Estimates from a network trained on simulations for real and hypothetical materials (not simulated directly).

Calculations on a (2 2 1)-oriented surface of orthorhombic AlNbLa2 (Cmcm) with ML-DFT (r2SCAN) yield a work function φ of 3.10 eV.
With ML-DFT (r2SCAN), we obtain for a (1 1 0)-oriented surface of orthorhombic Er2B4Ge (Immm) a work function φ of 3.68 eV.